Output of a DFT surrogate for known or invented materials (not simulated directly).

With ML-r²SCAN and r²SCAN+rVV10, we obtain for CaHg3As6O18Br2 in C2 an electronic permittivity of 3.68.

With ML-r²SCAN, we obtain for ZnS (001) covered by ScIr an interface energy of 0.10 J/m².